Read every value below as a machine-learned estimate of what the stated method would give, not as a calculation or measurement. Some random noise has been added.

We consider interstitial vanadium in the interfacial region of amorphous Zr0.9Y0.1O1.95/Si(001) (remark: an idealized interface; a learned potential made the glass), for which the estimated r2SCAN dopant segregation energy (best interface site relative to the semiconductor interior, negative if the interface is preferred) is 0.1 eV.
The estimated r2SCAN number for the segregation energy (best interface site versus semiconductor bulk, negative values favour pile-up) of the Fe interstitial at the junction of TaB2 and Si(111) (remark: an idealized interface) is -1.97 eV.
Question: For the O_i defect at the interface that Ge(110) forms with RhTe2 (remark: an idealized interface), what is the dopant segregation energy in estimated r2SCAN? Answer: -0.3 eV.
We consider a single W interstitial at the Si(111) face beneath a layer of Zr5Si3 (remark: an idealized interface), for which the estimated r2SCAN minimum segregation energy (interface minus semiconductor interior, at the most favourable site) is about -3.5 eV.
Checked the estimated r2SCAN energy of segregation (dopant at the optimal interface site minus dopant in the semiconductor) for a substitutional Se atom at the Al (fcc)/Si(111) interface (remark: an idealized interface) and got -1.80 eV.
Q: What is the estimated r2SCAN interface segregation energy for one F atom in an interstitial position at the interface between Ca2N and Si(111) (remark: an idealized interface)? A: -4.1 eV.
What does estimated r2SCAN give for the best-site segregation energy (interface minus semiconductor interior) of the Ru_i defect sitting between the amorphous Sc0.9Hf0.1O1.55 film and the Si(001) surface (remark: an idealized interface; a learned potential made the glass)? -0.4 eV.
When an extra Zn atom between lattice sites placed at the ZrGe2 (C49)-on-SiGe(001) interface (remark: an idealized interface) is treated with estimated r2SCAN, the segregation energy (best interface site versus semiconductor bulk, negative values favour pile-up) is -1.62 eV.
If estimated r2SCAN is used for an interface between Mo2C (ζ-Fe2N type) and Si(110) containing a single S atom replacing Si (remark: an idealized interface), the resulting solute segregation energy (energy with the dopant at its preferred interface site less that with it in the semiconductor) is about -2.84 eV.
When the Mg/Ge(001) interface with one Ni atom in an interstitial position (remark: an idealized interface) is treated with estimated r2SCAN, the interfacial segregation energy (energy at the preferred interface site, taking the semiconductor interior as zero) is -2.0 eV.
At the estimated r2SCAN level, the interfacial segregation energy for a single Sn atom replacing Si in the interfacial region of ZrB12 (relaxed from COD 8100741)/Si(110) (remark: an idealized interface) is about -0.1 eV.
The value we adopt for the estimated r2SCAN dopant segregation energy of one Na atom in an interstitial position at the Si(001) face beneath a layer of Cr (remark: an idealized interface) is about -1.81 eV.
The short answer is that the estimated r2SCAN interface segregation energy (lowest-energy interface site minus semiconductor bulk site) for N substituting for Ge at the junction of NiSi and Ge(001) (remark: an idealized interface) is -1.8 eV.
The entry for the Al interstitial at the Ge(001) face beneath a layer of Mo2N (remark: an idealized interface) records the estimated r2SCAN segregation energy (final minus initial energy as the dopant leaves the semiconductor interior for the best interface site) as about -2.25 eV.
As for a single Au interstitial placed at the Ta-on-Si(110) interface (remark: an idealized interface), the energy of segregation (dopant at the optimal interface site minus dopant in the semiconductor) with estimated r2SCAN comes out at about -2.8 eV.
For the Be_Si substitutional defect at the Si(001) face beneath a layer of RhGa (remark: an idealized interface), the interfacial segregation energy expected from estimated r2SCAN is -2.37 eV.
For the Au_i defect located at the Si(001)/Zr5Pb3 boundary (remark: an idealized interface), we find the estimated r2SCAN interfacial segregation energy (energy at the preferred interface site, taking the semiconductor interior as zero) to be -2.7 eV.
